Estimates for ideal, clean interfaces

| Crystal | Functional | Remark | Work of separation [J m⁻²] |
|---|---|---|---|
| baddeleyite-type ZrO2(−111) with a Cd(0001) overlayer | ML-predicted r²SCAN+rVV10 | this method failed a lab check: a work of adhesion's change between two substrates | 0.5 |